At the ML-r²SCAN+rVV10 level, the (11-20) surface of Bi3ScS6 in R3m shows a directionally averaged tensile surface stress of 0.34 N/m.

At the ML-r²SCAN+U+rVV10 shifted to the HSE06 gap level, Tl2VGa2Ge2Cl15 in C2, no. 5 shows a lowest photon energy with direct absorption coefficient α_dir ≥ 10 μm⁻¹ of 4.28 eV.

According to ML-r²SCAN, Ni4GeC in Pnnm, no. 58 has a phonon free energy at 100 K of 45.3 meV/atom.

At the ML-r²SCAN level, TiVW14 in Cmmm, no. 65 shows an interband contribution to ε2 at 1 eV of 33.5.

According to ML-r²SCAN, Sr2AuGa3 in Cm, no. 8 has an AU of 0.47.

At the ML-r²SCAN level, Zr8Te3OB4 in R-3m, no. 166 shows a transverse speed of sound of 3.64 km/s.

According to ML-HSE06, Cu2SiO3F2 in Cmc21, no. 36 has a magnetization M of 0.000 μB/atom.

At the ML-r²SCAN level, Ho3CuGeS7 in P63, no. 173 (300 K) shows a phonon thermal diffusivity of 0.98 mm²/s.

According to ML-r²SCAN, LaMg2Ni2 in I4/mmm, no. 139 has an interband contribution to ε2 at 5 eV of 3.70.

At the ML-r²SCAN+U level, Ni8ZrSn7(BO3)16 in R-3, no. 148 shows a mean atomic volume of 9.59 Å³ per atom.

According to ML-r²SCAN+rVV10, a hexagonal cobalt(10-10)/FeCo(110) stack has a minimum atom–atom distance between film and substrate of 2.35 Å.

According to ML-HSE06, Rb3SbO4 in Pmn21, no. 31 has a magnetization M of 0.000 μB/atom.